1. Zn2GeSiN4 [Pmn21], (110) surface: ML-r2SCAN IP 5.46 eV
2. LiBeAs [F-43m], (210) slab: ML-r2SCAN IP 4.01 eV
3. Na3GdMgHfO6 [C2], (001) surface: ML-r2SCAN IP 3.23 eV
4. CoSF [P2/m], (110) slab: ML-r2SCAN IP 5.49 eV
5. La2HfO4Te [Pbcm], (011) slab: ML-r2SCAN IP 4.13 eV
6. Sr4In2S5 [R-3m], (10-14) surface: ML-r2SCAN IP 3.74 eV
7. NaTaTeS2 [Cmc21], (100) slab: ML-r²SCAN+rVV10 IP 5.09 eV
8. Na2SnSb4Se9 [Fm-3m], (111) slab: ML-r²SCAN+rVV10 IP 4.66 eV
9. CsSm(CO3)2 [P21/m], (101) slab: ML-r2SCAN (remark: 4f levels left out) IP 5.72 eV
10. Be3Zn2Hg3S8 [Pna21], (100) slab: ML-r2SCAN IP 6.29 eV
11. LiMg5V12O30 [Amm2], (108) slab: ML-r2SCAN IP 4.87 eV
12. Cs2BaTiSe5 [I-4m2], (114) slab: ML-r²SCAN+rVV10 IP 4.07 eV
13. pyrochlore Sc2Mn2O7, (311) slab: ML-r²SCAN+U IP 5.84 eV
14. BeAl4O6(OH)2 [Pnna], (001) slab: ML-r2SCAN IP 6.37 eV
15. sodium bismuth sulfide (NaBiS2) [Pnma], (001) slab: ML-r2SCAN IP 5.79 eV
16. CsK3Te3As2Pb4 [P21], (012) surface: ML-r²SCAN+rVV10 IP 3.69 eV